compound & space group & case & theory & remark & result \\
\hline
rhombohedral Ag2SeCl6 & R-3, #148 & - & ML-r2SCAN & - & heat of formation -0.6 eV/atom \\
tetragonal AgEuO2 & I4_1/amd, #141 & (103) surface, from the bulk band edges & ML-r2SCAN & - & valence band maximum below the vacuum level 4.4 eV \\
ML WSi2N4/Os(0001) interface & - & - & ML-r2SCAN+rVV10 & - & unrelaxed W_sep 0.5 J/m² \\
a-Ga2O3-SnO2-In2O3-Al2O3 (molar ratio 27.1:49.6:14.3:9) & - & - & ML-r2SCAN+rVV10 & a learned potential made the glass & E 125 GPa \\
tetragonal Sr2LaGa4Si3NiGe & I-4, #82 & - & ML-r2SCAN & - & plasma frequency ω_p 3.2 eV \\
Ca6LaCu2B5O17 & P-1 & neutral Ca vacancy, Ca-rich & ML-r2SCAN+U & - & defect formation energy 8.6 eV \\
cubic LaCu3Y4O12 & Im-3, #204 & - & ML-r2SCAN & without LO-TO splitting & highest Γ-point phonon frequency 641 cm^-1 \\
PdAuIn4 & P4/mmm & - & ML-r2SCAN & - & incompressibility 82 GPa \\
BaNd2Ga2O7 & P1 & - & ML-TASK & 4f levels left out & predicted band gap 5.2 eV \\
triclinic Sr2GeO3 & P1, #1 & (001) surface & ML-r2SCAN & - & valence band maximum below the vacuum level 3.5 eV \\
triclinic Zr2Sn5Ge3Te4S12 & P-1, #2 & - & ML-r2SCAN+D4 & - & heat of formation -0.6 eV/atom \\
MoSe2(0001) covered by TiAl3(112) & - & - & ML-r2SCAN+rVV10 with HSE06 band edges & this method failed a lab check & n-type SBH 0.5 eV \\